Crystal  Symmetry  Case  Functional  Remark  Transition level ε(+1/0) measured from the VBM [eV]
Hf3O3N2  Cm, #8  Nb_{Hf} center  ML-r2SCAN with HSE06 band edges  further charges may be stable  3.07
Sn2OS  Pmc2_1, #26  Sb_{Sn} center  ML-DD-RSH-CAM  further charges may be stable  1.46
UGd2Se5  Pnma, #62  U_{Gd} center  ML-r2SCAN+rVV10 with HSE06 band edges  further charges may be stable  0.42
RuDySr2O6  P3m1, #156  O_{i} center  ML-r2SCAN with HSE06 band edges  further charges may be stable; 4f levels left out  0.81
Ba5Se4S  Immm  F on S's site  ML-DD-RSH-CAM  further charges may be stable  3.44
CuInZrS3  P21/m  Sn on In's site  ML-DD-RSH-CAM  further charges may be stable  1.21
CaCu2O4  I41/a  F on O's site  ML-r2SCAN with HSE06 band edges  further charges may be stable  1.57
spinel Sc2ZnS4  -  Zr_{Sc} center  ML-DD-RSH-CAM  further charges may be stable  1.98